# Neural-network predictions (not simulated directly)

| crystal | theory | interface energy [J/m^2] |
|---|---|---|
| K/CdTe(001) | ML-r²SCAN | -2.17 |
| TiAl/ZnSe(110) | ML-r²SCAN | 0.34 |
| Hf5Sn3/Ge(111) | ML-r²SCAN | 0.17 |
| MgPd/GaN(10-10) | ML-r²SCAN | 1.30 |